Calculated results with some random noise added

According to approximate HSE, F on O's site next to Hf on Y's site in cubic Y2O3 (space group Ia-3) has an E$_{bind}$ (positive = bound) for (F$_\text{O}$-Hf$_\text{Y}$) (q = 0) from F$_\text{O}$ (q = -1) + Hf$_\text{Y}$ (q = +1) of 0.7 eV.

At the approximate HSE level, Si on Ga's site next to a vacancy of In in InGaZnO4 (space group P2/m) (an ordered alloy) (remark: Si_Ga–v_In(+1) can rearrange into a lower defect; the host may rearrange around Si_Ga–v_In(+1); Si_Ga–v_In can rearrange into a lower defect) shows a transition level (+/−) below E$_{c}$ of 1.86 eV.

According to approximate HSE, Ta$_\text{Hf}$-N$_\text{i}$ in monoclinic hafnium oxide (remark: Ta_Hf–N_i can rearrange into a lower defect; N_i can rearrange into a lower defect) has an E$_{bind}$ (positive = bound) for Fermi level at the host's own trapped hole's level of -0.03 eV.

At the approximate HSE level, Ge$_\text{Zr}$-N$_\text{O}$ in monoclinic zirconia (space group P2$_{1}$/c) shows a transition level (+/−) above E$_{v}$ of 1.63 eV.

According to approximate HSE, B vacancy in h-BN (space group P63/mmc) (remark: v_B(-3) may not be converged; v_B can rearrange into a lower defect) has a triple acceptor level (2−/3−) above E$_{v}$ of 4.62 eV.

According to approximate HSE, Si$_\text{La}$-Si$_\text{La}$ in hexagonal lanthanum oxide (space group P-3m1) has a transition level (2+/0) above E$_{v}$ of 4.67 eV.

At the approximate HSE level, V$_\text{C}$-V$_\text{C}$ in β-silicon carbide shows an E$_{bind}$ (positive = bound) for (V$_\text{C}$-V$_\text{C}$) (q = +4) from V$_\text{C}$ (q = +2) + V$_\text{C}$ (q = +2) of -1.24 eV.

At the approximate HSE level, N$_\text{O}$-V$_\text{O}$ in hexagonal germanium dioxide (remark: N_O–v_O(-1) has rearranged away from the named sites) shows an E$_{bind}$ (positive = bound) for (N$_\text{O}$-V$_\text{O}$) (q = -1) from N$_\text{O}$ (q = -1) + V$_\text{O}$ (q = 0) of 0.85 eV.

At the approximate r²SCAN level, Pt hopping between interstitial positions in SrTiO$_{3}$ (strontium titanate) (space group I4/mcm) (tetragonal, q = +2) shows a ΔE$_{m}$ for 3D migration of 3.48 eV.

At the approximate HSE level, Zr$_\text{Sc}$-Zr$_\text{Sc}$ in C-type scandium oxide shows an E$_{bind}$ (positive = bound) for neutral defects of 0.74 eV.

At the approximate HSE level, Ga$_\text{Mg}$-Sc$_\text{Mg}$ in MgO (magnesium oxide) (space group Fm-3m) shows an E$_{bind}$ (positive = bound) for n-type limit, E$_{F}$ = E$_{c}$ of 0.53 eV.

At the approximate HSE level, N$_\text{P}$-Zn$_\text{In}$ in ZB indium phosphide (remark: at or just beyond a band edge in HSE06) shows an acceptor ionization energy (0/−) of -0.1 eV.

According to approximate r²SCAN, Cr hopping between interstitial positions in Y$_{3}$Al$_{5}$O$_{12}$ (YAG) (space group Ia-3d) (garnet, q = +3, unpaired electrons: 3) has a ΔE$_{m}$ for 3D migration of 1.22 eV.

According to approximate r²SCAN, H hopping between interstitial positions in CoSi$_{2}$ (cobalt disilicide) (space group Fm-3m) (fluorite-type) has a ΔE$_{m}$ for 3D migration of 0.38 eV.

At the approximate HSE level, B on C's site next to interstitial H in C (space group Fd-3m) shows an E$_{bind}$ (positive = bound) for (B$_\text{C}$-H$_\text{i}$) (q = 0) from B$_\text{C}$ (q = -1) + H$_\text{i}$ (q = +1) of 2.65 eV.

At the approximate HSE level, N on Ge's site next to Sn on Ge's site in diamond-cubic Ge (space group Fd-3m) shows an E$_{bind}$ (positive = bound) for neutral defects of 0.94 eV.